These calculated values have been blurred a little, so none is exact

Calculations on S on C's site next to Si on C's site in 4H-SiC (P63mc) with approximate HSE06 yield a binding energy for all-neutral constituents of 0.24 eV.